compound & symmetry & system & functional & remark & result \\
\hline
cubic tantalum(110) on orthorhombic barium titanate (100) & - & - & ML-r2SCAN+rVV10 with HSE06 band edges & this method failed a lab check & electron Schottky barrier 0.28 eV \\
Ga2S3 & Cc, No. 9 & - & ML-r2SCAN+rVV10 & without LO-TO splitting & ω_max(Γ) 416 cm-1 \\
V5La4Si4O22 & P-1, No. 2 & - & ML-r2SCAN+U & - & me* 3.9 m0 \\
rhombohedral NaInS2(10-14) grown on cubic zinc sulfide (111)B & - & - & ML-r2SCAN+rVV10 with HSE06 band edges & - & band offset VBM(film) − VBM(substrate) -0.59 eV \\
ZrBa2S4 & P42/ncm, No. 138 & diffusion of interstitial barium, ion charge: 1, path: the easiest & ML-r2SCAN+rVV10 on a learned potential's paths & - & Em 0.69 eV \\
SnZn4Ag5 & P4/mmm, No. 123 & - & ML-DFT (r2SCAN) & - & shear modulus of elasticity 19.0 GPa \\
amorphous SiO2/HfO2 with an oxide layer of 50% Ga and 50% Yb & - & - & ML-DFT (r2SCAN) & a learned potential made the glass; this method failed a lab check; the HfO2 is largely crystalline & ΔVt -0.069 V \\
FeCd2Li2Fr8Br16 & R-3c, No. 167 & (01-12) slab & ML-DFT (r2SCAN) & - & specific surface energy 0.14 J m-2 \\
CsBO2 & R-3c, No. 167 & - & ML-hybrid DFT (HSE06) & - & high-frequency dielectric constant ε∞ 2.42 \\
BeS & R3m & (01-18) surface & ML-DFT (r2SCAN) & - & specific surface energy 0.69 J m-2 \\
a-La35As36Fe29 & - & - & ML-DFT (r2SCAN) & a learned potential made the glass & energy of formation from the elements -0.81 eV/atom \\
film of MoSb on a-HfO2 & - & - & ML-DFT (r2SCAN) & a learned potential made the glass; this method failed a lab check & effective metal work function 4.47 eV \\